- CuFeSc2O6 in C2/m, Fe and Cu on each other's sites, charge: 0: ML-r2SCAN meta-GGA energy to exchange two nearby atoms 0.17 eV